Estimated by a model fitted to DFT

* Cu2O [Pn-3m], Ar interstitial in the 0 charge state, cuprite: estimated HSE06 rate-limiting migration barrier 0.33 eV
* zinc-blende CdTe, I in interstitial configuration in the +3 charge state: estimated r2SCAN hopping barrier for long-range diffusion 0.93 eV
* ZnTe [F-43m], Se interstitial in the +1 charge state, zinc-blende: ML-estimated r2SCAN migration barrier 0.64 eV
* wurtzite AlN, Co_int carrying total charge +2: ML-estimated r2SCAN activation energy for migration 1.63 eV
* SiC, +1 state of Sn_Si–V_Si pair, 4H: estimated r2SCAN migration barrier 6.35 eV
* InGaZnO4, diffusing P interstitials carrying total charge +3, ordered crystalline: ML-estimated r2SCAN diffusion barrier 1.58 eV
* ordered zinc-blende SiGe, migration of the vanadium interstitial, neutral: ML-estimated DFT (r2SCAN) migration barrier 1.32 eV
* β-Ga2O3, migration of the vanadium interstitial, 2+ charge state: ML-r²SCAN migration barrier 0.85 eV
* Sc2O3, W in interstitial configuration carrying total charge +6, bixbyite: ML-estimated r2SCAN hopping barrier for long-range diffusion 2.36 eV
* LaAlO3 [R-3c], Ge on interstitial sites [+2], rhombohedral: surrogate HSE06 migration energy 1.63 eV
* WS2, +1 state of Y atom at an interstitial site, bulk 2H: ML-r2SCAN long-range migration barrier 1.59 eV
* fcc Pt, substitutional Ge on the Pt sublattice diffusing with a Pt vacancy: ML-r2SCAN kinetic barrier to long-range diffusion 0.95 eV
* ZnS, Pd_int in charge state 0, zinc-blende: ML-HSE06 migration energy 0.62 eV
* wurtzite GaN, interstitial I in charge state +1: surrogate HSE06 migration enthalpy 1.31 eV
* Ti, P_Ti–V_Ti pair, hcp: ML-r2SCAN migration barrier 1.06 eV
* TiO2 [I41/amd], Te_O with a neighbouring V_O in charge state +2, anatase: ML-predicted r2SCAN long-range migration barrier 2.43 eV
* zinc-blende BAs, interstitial I atom in the -1 charge state: ML-r2SCAN migration barrier 1.68 eV
* Al2O3, P_O–V_O complex, q = 0, corundum: ML-predicted r2SCAN migration barrier 3.72 eV
* ZnSe, Nb substituting Zn and migrating via a Zn vacancy [-2], zinc-blende: estimated HSE06 migration barrier 1.67 eV
* diamond, Si_i with charge +4: estimated HSE06 activation energy for migration 2.8 eV
* cubic BN, interstitial Ru atom in the +1 charge state: ML-r2SCAN kinetic barrier to long-range diffusion 2.04 eV
* SnO [P4/nmm], Ag_int [+2], tetragonal: surrogate r2SCAN long-range migration barrier 0.57 eV
* ZrO2, Ru atom at an interstitial site carrying total charge +3, tetragonal: ML-predicted HSE06 migration barrier 2.67 eV
* GaSb [F-43m], migration of interstitial Cd, zinc-blende, charge 0: ML-estimated HSE06 migration energy 0.73 eV
* ZnO [P63mc], Nb in interstitial configuration in the +3 charge state, wurtzite: ML-r2SCAN diffusion barrier 1.25 eV
* AlAs [F-43m], Si_int in the +4 charge state, zinc-blende: surrogate r2SCAN migration enthalpy 2.02 eV
* rock-salt TaC, Se_C–V_C complex: estimated r2SCAN kinetic barrier to long-range diffusion 3.89 eV
* GeO2 [P42/mnm], migration of interstitial manganese, rutile, charge +3: estimated r2SCAN diffusion barrier 0.87 eV
* Hf0.5Zr0.5O2 in hafnia's polar orthorhombic form, with Hf and Zr in alternate (001) planes, interstitial Fe atoms [+3]: estimated r2SCAN migration enthalpy 2.6 eV
* Ir [Fm-3m], Ir-site W with an adjacent Ir vacancy, fcc: ML-predicted r2SCAN migration enthalpy 2.62 eV
* α-quartz SiO2, +1 state of mobile interstitial N: ML-estimated r2SCAN hopping barrier for long-range diffusion 1.47 eV
* GaP [F-43m], vacancy-mediated Br_P (V_P partner) in charge state -1, zinc-blende: estimated HSE06 migration barrier 2.91 eV